# Properties predicted by machine learning

Calculations on amorphous Fe87Co8Hf5 with ML-r²SCAN (remark: a learned potential made the glass) yield a gravimetric density of 8.3 g/cm3.
Calculations on a-Ge22S33Te45 with ML-r2SCAN+rVV10 (remark: a learned potential made the glass) yield a gravimetric density of 4.4 g/cm3.
Calculations on amorphous 63TeO2–37HfO2 (mol%) with ML-r2SCAN+rVV10 (remark: a learned potential made the glass) yield a gravimetric density of 6.5 g/cm3.
Calculations on a-Si45Ge17Ga30S8 with ML-r2SCAN+rVV10 (remark: a learned potential made the glass) yield a gravimetric density of 4.1 g/cm3.